## In0.0625Al0.5Ga0.4375As/Zn0.375Mg0.625Se0.875Te0.125 heterojunction, coherently strained to (001)-oriented InP
ML-HSE06 with spin–orbit coupling results
remark: this method failed a lab check
conduction band discontinuity ΔEc (positive if higher in Zn0.375Mg0.625Se0.875Te0.125): 0.1 eV

## Mn13H12N2O3 (P-1)
ML-r²SCAN+rVV10 results
average electron effective mass: 1.8 m0

## amorphous 80.2SiO2-10.2Al2O3-9.6B2O3 (mol%)
ML-r²SCAN with HSE06's shift results
remark: a learned potential made the glass; this method failed a lab check
predicted Tauc optical gap: 7.3 eV

## RbAl3Cr2O8(OH)6 (R-3m)
ML-r2SCAN results
static k value: 6.3

## MgCaBa (P4/nmm)
ML-r2SCAN results
predicted band-gap energy: 0.0 eV

## BeP2 (P21/c)
ML-HSE06 results
predicted band-gap energy: 1.6 eV

## Zr3MgO12 (R-3m)
ML-r2SCAN results
bulk elastic modulus: 104 GPa

## La3GeAu2 (P63/mmc)
ML-r²SCAN+rVV10 results
bulk elastic modulus: 66 GPa

## SrZr0.25Ge0.75O3/YScO3 on LSAT(001)
an ML model of a dielectric-dependent hybrid with spin–orbit coupling results
remark: this method failed a lab check
conduction band discontinuity ΔEc (positive if higher in YScO3): 2.2 eV

## Fe56Al32B7Si5 metallic glass
ML-r2SCAN results
remark: a learned potential made the glass; the modulus is about 15% above a fully relaxed glass's
Young's modulus E: 143 GPa

## NbGaMg2O6 (P21/c)
ML-r2SCAN results
effective mass of holes: 3 m0

## Nb2AlScN4 (P-3m1)
ML-r2SCAN results
predicted band-gap energy: 0.5 eV

## Mo6CaSrS8 (P1)
ML-HSE06 results
predicted band-gap energy: 1.9 eV

## Os/SiGe (110)
ML-r²SCAN with HSE06 band edges results
remark: this method failed a lab check
electron barrier height: 0.6 eV

## Ti60Ni18B13Si9 metallic glass
ML-r2SCAN results
remark: a learned potential made the glass
material density: 5.2 g/cm^3

## ErZrBi (I4/mmm)
ML-r²SCAN+rVV10 results
ωp: 3.4 eV